These calculated values have been blurred a little, so none is exact

## germanium, Bi on Ge's site next to interstitial H
approximate HSE06 results
equilibrium binding energy at mid-gap: 0.71 eV

## rhombohedral perovskite LaAlO3, Ca on La's site next to Hf on Al's site
approximate HSE06 results
defect-pair binding energy for Ca_La(-1) + Hf_Al(+1) → Ca_La–Hf_Al(0): 0.24 eV

## α-quartz SiO2, N on O's site next to Zr on Si's site
approximate HSE06 results
charge-neutral pair binding energy: -0.36 eV

## Si-I, first-neighbour pair formed by the Ge_Si substitutional defect and an extra C atom between lattice sites
approximate HSE06 results
binding energy associated with Ge_Si(0) + C_i(+1) → Ge_Si–C_i(+1): 0.12 eV